Estimates from a network trained on simulations for known or invented materials (not first-principles results):

hexagonal Li₂Zr₇S₉ (#187) was studied in ML-DFT (r2SCAN), where its minimum unscreened plasma frequency equals 0.89 eV.
chalcopyrite-ordered Ga₂SbAs was studied in ML-r²SCAN+rVV10, where its vibrational contribution to the free energy at 298 K equals -26 meV atom⁻¹.
Within ML-DFT (r2SCAN), orthorhombic V₄W₃Rh (#47) is found to have an interband part of Im ε(ω) at a photon energy of 2 eV of 28.0.
monoclinic Cu₃NbO₆ (#14) was studied in ML-DFT (r2SCAN), where its fractional change in magnetic moment per fractional change in volume equals 0.23.
ScZrPd6 (Fm-3m) was studied in ML-DFT (r2SCAN), where its interband part of Im ε(ω) at a photon energy of 0.75 eV equals 3.84.
Within ML-r²SCAN+rVV10, monoclinic PtGeSeS₂ (#8) is found to have a first-order pressure coefficient of the electronic gap of -113 meV/GPa.
Within ML-r²SCAN+rVV10, the Bi(0001)/TiB(210) (FeB structure) interface (remark: this method failed a lab check) is found to have a work of adhesion (lesser of the work of separation and twice the metal surface energy) of 0.61 J/m².
Within ML-DFT (r2SCAN), rhombohedral Al₃GeO₆ (#166) is found to have a magnetic moment of 0.000 μ_B/atom.
Within ML-DFT (r2SCAN), monoclinic Ca₆IrAu₂ (#14) is found to have an atomisation energy per atom of 3.47 eV/atom.
monoclinic Ca₂InRuO₆ (#14) (at 300 K) was studied in ML-DFT (r2SCAN), where its isochoric heat capacity Cv equals 2.71 MJ/(m³ K).
Within ML-r²SCAN+rVV10, orthorhombic La₂SeS₂ (#36) is found to have a vibrational contribution to the free energy at 100 K of 23.9 meV atom⁻¹.
Within ML-DFT (r2SCAN), triclinic Ba₃V₂Cd₃As₄S₁₉O₆ (#2) is found to have an E-modulus of 31.4 GPa.
Within ML-r²SCAN+rVV10 shifted to the HSE06 gap, trigonal C₁₆H₂₀Mo₆N₆O₂₂Co (#147) is found to have a maximum theoretical PV efficiency for a 0.5-micrometer-thick absorber (direct absorption only) of 2.3 %.
Within ML-DFT (r2SCAN), tetragonal ZrBi₄Ge₂ (#136) is found to have an average sound velocity of 1.63 km s⁻¹.
Within ML-r²SCAN+rVV10 and r²SCAN, orthorhombic Ra₂TiS₄ (#62) is found to have a position of the strongest infrared absorption band of 444 cm-1.
Within ML-r²SCAN shifted to the HSE06 gap, tetragonal Y₂GeO₅ (#87) is found to have a threshold energy for direct absorption of 1 per micrometer of 5.81 eV.
AlPd4Tl (C2/m) was studied in ML-DFT (r2SCAN), where its Poisson ratio (ν) equals 0.384.
hexagonal Ba₃BiN₃ (#176) was studied in ML-DFT (r2SCAN), where its Fröhlich coupling constant α for electrons equals 1.48.
As₂S₃(010) with a Ca₃SiO(100) overlayer was studied in ML-r²SCAN+rVV10, where its dipole potential step across the interface equals -2.53 eV.
Within ML-r²SCAN+U, HTl2CrF6 (Fm-3m) is found to have a phonon band center of 324 cm-1.
orthorhombic SrNi₅Mg₂ (#71) was studied in ML-DFT (r2SCAN), where its C_abs/V of a small sphere in water (700–1350 nm) equals 5.06 μm²/μm³.
orthorhombic Mg₃Ir₅ (#65) was studied in ML-DFT (r2SCAN), where its C11 equals 277 GPa.
Within ML-r²SCAN+rVV10, the Ni(111)/V-terminated SrVO₃(001) (cubic perovskite structure) interface is found to have an equilibrium interfacial distance d_0 of 1.90 Å.
triclinic C₁₂H₁₉NaCl₂Sb₂ (#2) was studied in ML-r²SCAN+rVV10 shifted to the HSE06 gap, where its estimated absorption onset relative to the band gap equals 0.079 eV.
Within ML-DFT (r2SCAN), hexagonal Ag₃FeAl₃Sn₂ (#189) is found to have a DOS at E_F with SOC of 0.306 per eV per atom.
Se26H16N8O2 (P-1) was studied in ML-r²SCAN+rVV10 shifted to the HSE06 gap, where its direct contribution to the absorption coefficient at 589 nm equals 0.4 per μm.
triclinic LiThO₂(AsO₄) (#2) was studied in ML-r²SCAN shifted to the HSE06 gap, where its birefringence at a wavelength of 589 nm equals 0.095.
Within ML-r²SCAN shifted to the HSE06 gap + spin-orbit coupling, triclinic Na₂CsBi₂Cl₉ (#1) is found to have an Abbe number (ν_d) of 11.3.
Within ML-r²SCAN+rVV10, monoclinic C₄H₅LiO₆ (#4) is found to have a C33 of 41 GPa.
rhombohedral Cs₄Zr₅O₁₂ (#166) was studied in ML-r²SCAN+U shifted to the HSE06 gap, where its refractive index along the c axis at 589 nm equals 1.94.
Within ML-DFT (r2SCAN), rhombohedral La₂Y₂GeP₃ (#166) is found to have a binding energy per atom relative to free atoms (SOC included) of 5.37 eV/atom.
Within ML-r²SCAN + spin-orbit coupling, C5H9N2O8Y (C2221) is found to have a k-linear spin-splitting coefficient of the valence band of 0.0639 eV Å.